La$_{5}$Y$_{10}$GaBi$_{2}$Se$_{12}$ (space group R3, rhombohedral) by ML-r²SCAN+rVV10 => energy of formation -1.91 eV/atom